Estimated by a model fitted to DFT

Crystal & Symmetry & System & Method & Remark & Result \\
\hline
monoclinic HfO2 & - & In on Hf's site next to interstitial N & surrogate HSE06 & shallow levels aren't counted & energy of the +3/+2 transition above the valence band top 0.12 eV \\
3C-SiC & - & complex of F at an interstitial site and B substituting for C at nearest-neighbour separation & ML-predicted HSE06 & - & binding energy (positive if they attract) (B_C(0) + F_i(-1) → B_C–F_i(-1)) 0.95 eV \\
monoclinic ZrO2 & - & substitutional Ti on the Zr site with a single Nb atom replacing Zr as its nearest neighbour & ML-HSE06 & shallow levels aren't counted & transition level below conduction band (0/-1) 1.21 eV \\
Cu2O & Pn-3m & N migration by the interstitial mechanism, cuprite, charge +1 & ML-HSE06 & - & energy barrier for diffusion (excluding formation) 1.38 eV \\
zinc-blende GaAs & F-43m & Be_Ga-Zr_Ga pair & estimated HSE06 & - & binding energy, neutral complex from neutral partners 1.66 eV \\
theta-Al2O3 & C2/m & first-neighbour pair formed by one Al atom in place of a host O atom and Li substituting for Al & ML-predicted HSE06 & - & equilibrium binding energy at the valence band's top 4.05 eV \\
wurtzite GaN & P63mc & interstitial lithium beside a Ta_Ga substitution & ML-predicted HSE06 & shallow levels aren't counted & +2/+1 ionization level above the VBM 2.4 eV \\
bixbyite Sc2O3 & - & one S atom in place of a host O atom directly beside Cd substituting for Sc & estimated HSE06 & shallow levels aren't counted & position of the +5/+3 level above the VBM 0.34 eV \\
Al & Fm-3m & vacancy-mediated N_Al (V_Al partner), fcc & ML-estimated r2SCAN & - & diffusion barrier 1.43 eV \\
orthorhombic YF3 & - & Br_F–V_F complex, q = +1 & surrogate r2SCAN & - & diffusion barrier 1.49 eV \\
wurtzite ZnO & - & complex of a single Cu atom replacing Zn and Nb substituting for Zn at nearest-neighbour separation & ML-HSE06 & - & binding energy of the +1 complex 0.52 eV \\
silicon & - & substitutional Sb on the Si site and an interstitial Na atom on neighbouring sites & ML-estimated HSE06 & - & fixed-charge binding energy for Sb_Si(+1) + Na_i(+1) → Sb_Si–Na_i(+2) -0.39 eV \\
HfSiO4 & I41/amd & complex of interstitial Cu and substitutional Mo on the Si site at nearest-neighbour separation & ML-predicted HSE06 & - & binding energy in the neutral charge state 1.86 eV \\
α-quartz GeO2 & P3121 & Mg replacing a Ge atom next to N substituting for O & ML-estimated HSE06 & - & equilibrium binding energy at mid-gap 1.72 eV \\
zinc-blende SiGe & - & vanadium interstitial defect complexed with manganese substituting for germanium, alloy in an ordered configuration & surrogate HSE06 & - & binding energy (positive if they attract) (Mn_Ge(0) + vanadium_i(+1) → Mn_Ge–vanadium_i(+1)) 1 eV \\
wurtzite AlN & - & nearest-neighbour pair of Zr on the Al sublattice and the As-on-N substitution & ML-predicted HSE06 & shallow levels aren't counted & charge transition level (+4/+3) below the conduction band minimum 5.46 eV \\
hexagonal BN & - & N_B-Li_i pair & ML-predicted HSE06 & shallow levels aren't counted & charge transition level (+2/+1) below the conduction band minimum 5.35 eV \\
WS2 & P63/mmc & diffusing Sb interstitials [+1], bulk 2H & ML-predicted r2SCAN & - & energy barrier for diffusion (excluding formation) 1.12 eV \\
rhombohedral perovskite LaAlO3 & - & Ga on La's site next to Sr on La's site & surrogate HSE06 & - & binding energy when E_F lies at the conduction band's bottom -0.19 eV \\
rock-salt TaC & - & Ca_C-V_C pair & surrogate r2SCAN & - & long-range migration barrier 3.84 eV \\
bixbyite In2O3 & Ia-3 & missing indium atom beside a V_In vacancy & surrogate HSE06 & - & complex binding energy with E_F at the conduction band's bottom -0.53 eV \\
Hf0.5Zr0.5O2 in hafnia's polar orthorhombic form, with Hf and Zr in alternate (001) planes & - & Cu atom occupying a Zr site next to a Sc atom occupying a Hf site & surrogate HSE06 & shallow levels aren't counted & -1/-2 ionization level above the VBM 1.37 eV \\
alpha-quartz SiO2 & P3221 & P_Si substitutional defect next to an interstitial Li atom & estimated HSE06 & shallow levels aren't counted & transition level above valence band (+2/0) 4.31 eV \\
C & Fd-3m & C_i-Cr_i complex & ML-predicted HSE06 & - & stabilization energy of the pair in C_i(0) + Cr_i(+2) → C_i–Cr_i(+2) 3.54 eV \\